Machine-learning estimates, not calculations

[estimated HSE] ferroelectric orthorhombic hafnia, nearest-neighbor Crᵢ–Naᵢ pair: E_bind (positive = bound) for neutral pair from neutral constituents = 1.13 eV